At the ML-r²SCAN+rVV10 with HSE06 band edges level, a fcc Co(110)/SiGe(110) stack (remark: this method failed a lab check) shows an electron barrier of 0.8 eV. According to ML-DFT-r2SCAN, Pt$_{2}$MgY$_{2}$ (Immm) has a plasma frequency of 4.2 eV. According to ML-r²SCAN+rVV10, bilayer TaCo$_{2}$Se$_{2}$ (remark: this method failed a lab check) has a work of separation of 0.36 J/m². According to ML-DFT-r2SCAN, WAl$_{2}$O$_{6}$ (P4$_{2}$/mnm) (remark: without LO-TO splitting) has a highest zone-center phonon frequency of 906 cm-1. At the ML-DFT-HSE06 level, Al on C's site in Mg2C (Fm-3m) (remark: further charges may be stable) shows a transition level above valence band (+1/0) of 0.8 eV. According to ML-r²SCAN+rVV10, the NbC(001)–Ni(111) interface (remark: this method failed a lab check) has a work of separation of 3.3 J/m². According to ML-DFT-r2SCAN, Al$_{3}$ZnMg$_{8}$Au$_{4}$Te$_{16}$ (Pm) has a shear modulus of 14 GPa. At the ML-r²SCAN+U and HSE06 level, W$_{2}$ScTlO$_{8}$ (C2/c) shows an electronic permittivity of 4.6. At the ML-DFT-r2SCAN level, NiCs$_{3}$V$_{2}$Li$_{2}$P$_{4}$ (P$\bar{4}$2m) shows a formation energy of -0.7 eV/atom. At the ML-r²SCAN+rVV10 with HSE06 band edges level, a Cu$_{3}$Al(100)/GdAlO$_{3}$(100) stack, coincidence cell 2 (remark: this method failed a lab check; 4f levels left out) shows an electron barrier of 2.7 eV. According to ML-DFT-r2SCAN, FeB4 (Pnnm) has a mean linear thermal expansion at 300 K of 6 ppm/K. According to ML-DFT-HSE06, LaErSe$_{4}$ (P2$_{1}$/m) has a formation energy of -1.9 eV/atom.